SnAu3Sr4 [Pmm2, #25] was studied in ML-r²SCAN, where its ΔH_f equals -0.77 eV atom⁻¹.

IrCu3ZrMg12La3 [P4/mmm, #123] was studied in ML-r²SCAN, where its ħω_p equals 2.88 eV.

a Pm-3m VRh3(111)/P42/mnm ZnF2(101) junction was studied in ML-r2SCAN+rVV10 (remark: this method failed a lab check), where its work of separation per unit area equals 1.48 J/m².

the Mg(0001)/CuAl2-type W2B(101) interface was studied in ML-r2SCAN+rVV10 (remark: this method failed a lab check), where its interface separation energy equals 2.88 J/m².

Within ML-r2SCAN with HSE06 band edges, a vacancy on the nitrogen sublattice (V_N) in Ta4Mg8Sr3N14 [Pmc21, #26] (remark: further charges may be stable) is found to have a (0/+1) thermodynamic transition level above the valence band edge of 2.87 eV.

Zn6Au2Pd [C2/m, #12] was studied in ML-r²SCAN, where its incompressibility equals 125 GPa.

A (13-3) slab of Be2MgTe3 [Cc, #9] was studied in ML-r2SCAN+rVV10, where its surface energy σ equals 0.51 J/m².

Within ML-r2SCAN+rVV10, melt-quenched amorphous Ga0.37In0.31Ge0.22Zn0.1Ox (remark: a learned potential made the glass) is found to have an energy of formation of -1.84 eV atom⁻¹.

Within ML-r²SCAN, Co2CrB4 [Immm, #71] is found to have an incompressibility of 285 GPa.

a Fddd Ag2SeO4(111)/F-43m GaAs(110) junction was studied in ML-r2SCAN+rVV10 (remark: this method failed a lab check), where its work of separation per unit area equals 0.96 J/m².

Silver dissolved at low concentration in bct indium metal was studied in ML-r²SCAN, where its solution energy relative to the elemental solute equals 0.30 eV.

Within ML-HSE06, a (100) slab of GaCs6Sb3 [P21/m, #11] (from the bulk band edges) is found to have an ionization potential (IP) of 2.05 eV.